ML-r2SCAN+U gives orthorhombic Ba<sub>2</sub>CeMnO<sub>5</sub> in Pnma, orthorhombic a gap slope with pressure of -15 meV/GPa.
ML-r2SCAN+rVV10 with HSE06 band edges predicts that the magnesium fluoride (101)/selenium dioxide (100) interface, fit 2 has a conduction offset (film less substrate) of 3.51 eV.
ML-r²SCAN predicts that rhombohedral MgSiF in R-3m, rhombohedral has a gap slope with pressure of 11 meV/GPa.
ML-r²SCAN predicts that trigonal Sc<sub>2</sub>WO<sub>6</sub> in P321, trigonal has a Poisson ratio of 0.314.
ML-r²SCAN predicts that orthorhombic CeGa<sub>10</sub>Al<sub>2</sub> in Immm, orthorhombic has a volume of 18.6 Å³ per atom.
ML-r2SCAN shifted to the HSE06 gap with spin–orbit coupling predicts that monoclinic Sb<sub>10</sub>O<sub>12</sub>(SeO<sub>4</sub>)<sub>3</sub> in C2, monoclinic has an efficiency of an ideal solar cell 0.5 μm thick by direct absorption of 0.4 %.
ML-r²SCAN predicts that triclinic Ba<sub>2</sub>AlCrBi<sub>2</sub>O<sub>9</sub>F in P1, triclinic (at 300 K) has a heat capacity weighted anharmonic linewidth percent of frequency of 5.66.
ML-r²SCAN gives rhombohedral ScAg<sub>3</sub>S<sub>3</sub> in R-3, rhombohedral a distance to the next conduction band of 0.46 eV.